Estimates from a network trained on simulations for known or invented materials

| compound | space group | case | functional | remark | result |
|---|---|---|---|---|---|
| Au2ScBO4 | I-4 | - | ML-r2SCAN | - | enthalpy of formation -1.78 eV atom⁻¹ |
| C4 Mg1 Si4 | R-3m, No. 166 | (10-11) facet | ML-r²SCAN+D4 | - | E_vac − E_VBM 4.47 eV |
| CaO (100) contacted by Ta (110) | - | - | ML-r²SCAN+rVV10 with HSE06 band edges | this method failed a lab check | n-type SBH 0.99 eV |
| Cu1 Fe1 O4 Si1 | Cmcm, No. 63 | Fe_Si | ML-HSE06 | further charges may be stable | (+1/0) level relative to the valence band maximum 0.03 eV |